compound, space group, method, estimated band gap [eV]
Al2CuZr8, P4/mmm, ML-r2SCAN, 0.00
PtCu5, P4/mmm, ML-r2SCAN, 0.00
perovskite PuSrO3, -, ML-r²SCAN+U, 1.37
scheelite-type ReKO4, -, ML-r2SCAN, 4.58